1. CsLaMgSe3 (space group Cmcm): ML-r2SCAN+rVV10 E_form -1.86 eV per atom
2. ordered MgTe0.25S0.75 (space group Pmn2_1): ML-r²SCAN E_form -1.49 eV per atom
3. C11H8CsB3O3Se (space group P-1): ML-r2SCAN+rVV10 E_form -0.44 eV per atom
4. Sr5GeP2 (space group Pnma): ML-r²SCAN E_form -1.04 eV per atom
5. C20H16Cl2N4O8Nb (space group P-1): ML-r2SCAN+rVV10 E_form -0.39 eV per atom
6. Y10Mn2Ni3Sb10 (space group P-4m2): ML-r2SCAN+rVV10 E_form -1.06 eV per atom
7. Mn5Cr5Te8O12 (space group P-1): ML-r²SCAN E_form -1.49 eV per atom
8. Bi17W3O34 (space group P1): ML-r2SCAN+U E_form -1.57 eV per atom
9. Ta3Ti8Nb4RuC16 (space group P1): ML-r²SCAN E_form -0.76 eV per atom
10. Sb7Br9 (space group Pa-3): ML-r2SCAN+rVV10 E_form -0.50 eV per atom
11. CsIn9As8Te2 (space group I-4m2): ML-r2SCANh E_form -0.49 eV per atom
12. Sr2Au4Zn3Bi (space group P-4m2): ML-r²SCAN E_form -0.52 eV per atom
13. Mn2Ir2Sn2Al (space group I4/mmm): ML-r²SCAN E_form -0.39 eV per atom
14. ordered Hf0.5Zr0.5Si (space group Pmn2_1): ML-r²SCAN E_form -0.91 eV per atom
15. Mg3Rh3Ga2B (space group P-62m): ML-r²SCAN E_form -0.53 eV per atom
16. PbGa2S5 (space group P21/c): ML-HSE06 E_form -0.62 eV per atom
17. LaY3Cr4O12 (space group Pm): ML-r2SCAN+U E_form -3.22 eV per atom
18. RuIr3Sn2 (space group P6/mmm): ML-r²SCAN E_form 0.03 eV per atom
19. Sc4Ni3Ir (space group Im-3m): ML-r²SCAN E_form -0.65 eV per atom
20. Hf3SnC2Sb (space group C2): ML-r²SCAN E_form -0.73 eV per atom
21. Ba2Pd3Ni5 (space group Ibam): ML-r²SCAN E_form -0.09 eV per atom
22. Ga3Sn (space group Pm-3n): ML-OFR2 E_form 0.18 eV per atom
23. Mg6InSn5 (space group Immm): ML-r²SCAN E_form -0.07 eV per atom
24. beryllium (Be) (space group P6_3/mmc): ML-r2SCAN+rVV10 E_form 0.04 eV per atom